Machine-learning estimates, not calculations

Q: What does ML-estimated r2SCAN+rVV10 give for P63/mcm Sc5Ge3(0001) on P63mc PbI2(0001) [4H polytype] (remark: this method failed a lab check: work of separation)?
A: The work of separation is 1.43 J/m².